Surrogate-model predictions

ML-predicted HSE06 run on diamond cubic Si [Fd-3m], In on Si's site next to Zn on Si's site finished: association energy (In(Si)[0] + Zn(Si)[0] -> (In(Si)–Zn(Si))[0], energy released on pairing) = 1.47 eV
estimated HSE06 run on 3C-SiC [F-43m], Ti on C's site next to interstitial H finished: association energy (Ti(C)[0] + Hᵢ[-] -> (Ti(C)–Hᵢ)[-], energy released on pairing) = 0.69 eV
ML-estimated HSE06 run on theta-Al₂O₃, (Ga(Al) + Ti(Al)) complex finished: association energy (neutral defects, energy released on pairing) = 0 eV
ML-estimated HSE06 run on anatase TiO2 [I41/amd], vacancy of O next to interstitial Na finished: association energy (neutral defects, energy released on pairing) = -0.14 eV
ML-estimated HSE06 run on bixbyite In₂O₃, (Cl(O) + Zn(In)) complex finished: association energy (neutral defects, energy released on pairing) = 2.89 eV
ML-estimated HSE06 run on monoclinic HfO₂ [P2₁/c], (Ag(Hf) + Ba(Hf)) complex finished: association energy (neutral defects, energy released on pairing) = 1.52 eV
estimated HSE06 run on hafnon (HfSiO₄), (Ge(Si) + V(Hf)) complex finished: association energy (Ge(Si)[0] + V(Hf)[+] -> (Ge(Si)–V(Hf))[+], energy released on pairing) = 0.47 eV
surrogate HSE06 run on quartz (SiO₂) [P3₂21], (F(O) + Cuᵢ) complex finished: association energy (F(O)[-] + Cuᵢ[-] -> (F(O)–Cuᵢ)[2-], energy released on pairing) = 0.07 eV